| crystal | space group | system | functional | remark | result |
|---|---|---|---|---|---|
| Pb3Al on amorphous HfO2 with 4.5 O/nm² between them | - | - | ML-r2SCAN | a learned potential made the glass; this method failed a lab check | eWF 4.30 eV |
| MgSnAs2 | I-42d | (110) surface, from the bulk band edges | ML-r2SCAN+rVV10 | - | ionization energy 5.35 eV |
| Li2BeGeS4 | Pc | (010) surface | ML-r2SCAN+rVV10 | - | γ_surf 0.51 J/m2 |
| (Ca,La)Ox-inserted amorphous SiO2/HfO2 (inserted cations: 50% Ca, 50% La) | - | - | ML-r2SCAN | a learned potential made the glass; this method failed a lab check; the HfO2 is largely crystalline | ΔVth -0.789 V |
| largely disordered PbRh gate electrode on amorphous HfO2, with 4.5 interfacial O atoms per nm² | - | - | ML-r2SCAN | a learned potential made the glass | unrelaxed work of adhesion 2.37 J/m2 |
| tantalum pentoxide | C2, #5 | - | ML-r2SCAN | - | bulk elastic modulus 158 GPa |
| LiZnSi | P-6m2, #187 | - | ML-r2SCAN | - | bulk resistivity at room temperature 14.7 μΩ cm |
| yttrium silicon oxide glass (Si/(Y+Si) = 0.25) | - | - | ML-r2SCAN | a learned potential made the glass | form. energy -3.47 eV atom⁻¹ |
| KRhGeSeS3 | R-3 | (10-14) surface, from the bulk band edges | ML-r2SCAN+rVV10 | - | ionization energy 5.56 eV |
| Y (0001)–antifluorite-structured Li2O (111) interface | - | - | ML-r2SCAN+rVV10 with HSE06 band edges | - | n-type barrier height 3.21 eV |
| Th2SiSe2(10-17) slab | R-3m, #166 | - | ML-r2SCAN+rVV10 | - | ionization energy 4.48 eV |
| Se-Si glass (23 at.% Si, balance Se) | - | - | ML-r2SCAN+D3 | a learned potential made the glass | estimated Eg excluding tail states 2.04 eV |
| zinc silicate(111) slab | Fd-3m, #227 | from the bulk band edges | ML-r2SCAN | - | ionization energy 5.25 eV |
| Hf6ZrIn | Amm2, #38 | - | ML-r2SCAN | - | estimated E_gap 0.00 eV |
| monoclinic metaboric acid (HBO2) | - | - | ML-HSE06 | - | high-frequency dielectric constant ε∞ 2.35 |
| HfSi3 | Pm-3m | - | ML-r2SCAN | - | mean linear CTE at 300 K 14.4 ×10⁻⁶ K⁻¹ |